Estimates, from a fitted model

# ML-estimated band gap energy [electronvolts]
SrBr2O6: 5.3
LaO₃RbZn: 4.2
Gd2GaAlO6: 6.2
Cl₁₉Co₃Rb₁₃: 3.9
VTlCu2S4: 1.4
La₀.₈Ce₀.₂As₆.₂: 0.55
Na₂MnGe₁.₉₅Sn₀.₀₅Se₆: 1.9
orthorhombic BrHgMnSe [Pmma]: 2.2
Br₃Na₂O₁₁V: 2.8
Nd₂Ti₁.₅Sn₀.₅O₇: 3.6
KTa3W2O12: 2.1
Cs₁.₈Ag₀.₂NaHoCl₆: 5.8
CaCu₃O₁₂Sn₄: 2.4
Cd₁.₆₃Ge₂.₃₇N₀.₉₅: 0.74
O₁₂Pr₂W₃: 3.9
CdCuS₃Y: 2.3